Estimates, from a fitted model

For each compound: ML-estimated band gap [eV]; ML-estimated heat of formation [eV/atom]; ML-estimated Debye temperature [K]; ML-estimated modulus of elasticity [GPa]; ML-estimated static dielectric constant
Ge0.9Sn0.1O2 = 4.41 -1.94 554 200 12
Na2Sb4S7 = 1.83 -0.56 195 28.3 29
Na2Mo(V2O7)2 = 2.48 -2.27 370 64 11
Cr2C2.82O0.18N6 = 2.23 -0.17 510 116 10
K0.05Li0.95MgAs = 1.40 -0.83 407 79 13
Sr8GeTe6 = 1.79 -1.64 204 49.7 12
Cu2SnHgSSe3 [Cm] = 0.68 -0.34 207 56 16
CeBaAgS3 = 2.10 -1.91 241 68 15
Nd0.29Eu1.71CoO4 = 2.32 -2.85 368 153 18
NaNdSe2O8 = 4.72 -1.78 351 76 10
Ba3AuS4Cl = 2.18 -1.82 192 44.0 11
Ba3SeTe2 = 3.14 -2.13 182 49.8 11
Sn0.97In0.03Te = 0.24 -0.30 198 58 160
Na2MoWO6 = 1.17 -2.20 451 159 20
Sr0.98Eu0.02Al12O19 = 7.54 -3.49 854 301 11
Be3Sb5 = 0.69 -0.05 309 96 18